Rough figures, taken from calculations and perturbed at random

With approximate r2SCAN, we obtain for Mo hopping via vacancies in W in Im-3m (bcc, on W's site, paired with a vacancy of W) a hopping barrier for long-range diffusion (in all three dimensions) of 1.98 eV.